Surrogate-model predictions

According to ML-estimated HSE06, Pd substituting for Si as a nearest neighbour of Cu at an interstitial site in zinc-blende SiGe (space group F-43m) (an ordered alloy) (remark: shallow levels aren't counted) has a 0/-1 level relative to the VBM of 0.7 eV.